Predictions of a model fitted to DFT for possibly hypothetical materials (not first-principles results)

inverse spinel MgCo2O4 in Imma, oxygen-site iodine | ML-r2SCAN with HSE06 band edges (remark: further charges may be stable) | (+/0) thermodynamic transition level above the valence band edge: 2.55 eV
BaGe2F6 in C2/c, paired F-on-Ge and Ge-on-F antisites, charge: 0 | ML-r²SCAN | formation energy of a close antisite pair: 2.59 eV
Y4Sc2S9 in P1 | ML-r2SCAN+rVV10 | m_h*: 1.03 m0
Ag2AlBTe4 in I-4, temperature: 300 | ML-r²SCAN | r2SCAN-BTE orientationally averaged lattice thermal conductivity at 300 K in the isotopically pure limit: 1.33 W m-1 K-1
CaSnO3/BaSnO3 heterojunction, (001) orientation, at the in-plane lattice constant of BaSnO3 | an ML model of a dielectric-dependent hybrid + SOC (remark: this method failed a lab check) | barrier height for holes going from CaSnO3 to BaSnO3: -0.13 eV
a-(TiO2)0.846(B2O3)0.099(ZrO2)0.055 | ML-r2SCAN+rVV10 (remark: a learned potential made the glass) | energy of formation: -3.17 eV per atom
(31-6)-oriented ScIrSi3 surface in C2/m | ML-r²SCAN | specific surface energy: 1.41 J m-2
Y2ZnCo3Ni16Pt in P-3m1 | ML-r²SCAN | plasma frequency: 3.32 eV